Approximate values: calculated results with some random noise added.

For a system consisting of a defect pair of substitutional Al and a Co interstitial (Al_Si–Coᵢ) in diamond cubic silicon (Fd3̄m), the approximate HSE06 binding energy (positive if they attract) (between neutral defects) is 1.6 eV.
The value we adopt for the approximate HSE06 binding energy (positive if they attract) (between neutral defects) of Mg on Si's site next to N on C's site in 4H-SiC (P63mc) is about 3.78 eV.
In the approximate HSE06 description of a defect pair of an Al atom occupying a Si lattice site and a Si antisite on the N site (AlSi–SiN) in β-silicon nitride, the binding energy (positive if they attract) (between neutral defects) is about 3.0 eV.
According to approximate HSE06, the binding energy (positive if they attract) (between neutral defects) for a defect pair of a Cl atom occupying a S lattice site and a Re atom occupying a Mo lattice site (ClS–ReMo) in molybdenite (molybdenum disulphide) (P6₃/mmc) (remark: the donor level of Re_Mo is probably too deep) equals about -0.03 eV.
For a defect pair of a C atom occupying a N lattice site and a Sc atom occupying a Ga lattice site (CN–ScGa) in wurtzite gallium nitride (P6₃mc), the binding energy (positive if they attract) (between neutral defects) expected from approximate HSE06 is about -0.22 eV.
With the approximate HSE06 functional, the binding energy (positive if they attract) (between neutral defects) for a defect pair of a Be atom occupying an Al lattice site and a Si atom occupying an Al lattice site (BeAl–SiAl) in wurtzite aluminum nitride (P6₃mc) works out to 4.94 eV.
Based on approximate HSE06, the binding energy (positive if they attract) (between neutral defects) for Mg on Sc's site next to Si on Sc's site in cubic Sc2O3 (Ia-3) is estimated at about 5.10 eV.
